Surrogate-model predictions

formula	functional	remark	ideal work of separation (W_sep) [J/m²]
NdGa2 (0001) (P6/mmm)/Y5Si3 (0001) (P6_3/mcm) interface	ML-r²SCAN+rVV10	-	2.37
Fd-3m LuIr2(100) on Fdd2 Sr3As4(110)	ML-r²SCAN+rVV10	this method failed a lab check: work of separation	2.36